Calculated results with some random noise added

| crystal | system | functional | remark | E(+2/+1) − E_VBM [eV] |
|---|---|---|---|---|
| polar orthorhombic HfO2 | nearest-neighbor pair of Si replacing a Hf atom and a Si_Hf substitution | approximate HSE06 | the host may rearrange around Si_Hf–Si_Hf(+2) | 0.96 |